Machine-learning estimates, not calculations

| Formula | Space group | System | Theory | Remark | Result |
|---|---|---|---|---|---|
| monoclinic HfO2 | - | defect pair of a tellurium dopant on an oxygen site and vanadium at an interstitial site | ML-estimated hybrid DFT (HSE06) | - | Eb (positive = bound) for Te_O^{×} + vanadium_i^{×} → (Te_O-vanadium_i)^{×} 0.66 eV |
| rutile SnO2 | P42/mnm | C on O's site next to Se on O's site | surrogate hybrid DFT (HSE06) | - | Eb (positive = bound) for C_O^{••} + Se_O^{×} → (C_O-Se_O)^{••} 0.89 eV |
| ZB GaAs | - | Hf_Ga–In_Ga pair | ML-hybrid DFT (HSE06) | - | Eb (positive = bound) for EF at midgap 0.01 eV |
| β-Si3N4 | P63/m | Sn on Si's site next to interstitial H | ML-estimated hybrid DFT (HSE06) | - | Eb (positive = bound) for Sn_Si^{×} + H_i′ → (Sn_Si-H_i)′ 1.01 eV |
| Al2O3 | R-3c | Zn migration by the interstitial mechanism, corundum, charge 0 | ML-hybrid DFT (HSE06) | - | migration barrier 1.4 eV |
| GaSb-I | - | Al_Ga–Mg_Ga pair | estimated hybrid DFT (HSE06) | - | Eb (positive = bound) for Al_Ga^{×} + Mg_Ga′ → (Al_Ga-Mg_Ga)′ -0.01 eV |
| beta-Ga2O3 | C2/m | interstitial K next to interstitial O | ML-estimated hybrid DFT (HSE06) | - | Eb (positive = bound) for neutral pair from neutral constituents 1.54 eV |
| monoclinic HfZrO4 | Pc, no. 7 | W_Hf–Li_i pair, ordered alloy structure | surrogate hybrid DFT (HSE06) | shallow levels aren't counted | (−2/−3) charge transition level above the VBM 5.16 eV |
| cubic diamond (C) | - | P_C–Co_i pair | ML-estimated hybrid DFT (HSE06) | shallow levels aren't counted | (+1/0) charge transition level above the VBM 2.98 eV |
| wurtzite AlN | P63mc | Si on N's site next to Y on Al's site | surrogate hybrid DFT (HSE06) | - | Eb (positive = bound) for EF at midgap -0.01 eV |
| diamond-cubic Ge | Fd-3m | C on Ge's site next to interstitial C | ML-predicted hybrid DFT (HSE06) | - | Eb (positive = bound) for EF at the CBM 1.43 eV |
| zinc-blende SiGe | - | H_i–N_i pair, ordered alloy structure | ML-predicted hybrid DFT (HSE06) | - | Eb (positive = bound) for H_i^{•} + N_i′ → (H_i-N_i)^{×} 1.97 eV |